Machine-learning estimates, not calculations

compound, theory, interfacial work of separation [J m⁻²]
YGa₂(0001) [P6/mmm]/Zr₂Ni(110) [I4/mcm] interface, ML-predicted r2SCAN+rVV10, 3.55